Calculated results with some random noise added

Formula  Case  Functional  Remark  (−1/−2) charge transition level above the VBM [eV]
m-hafnia  Ca-for-Hf substitution next to a Sr-for-Hf substitution  approximate HSE06  the host may rearrange around Ca_Hf–Sr_Hf(-1); the host may rearrange around Ca_Hf–Sr_Hf(-2)  1.27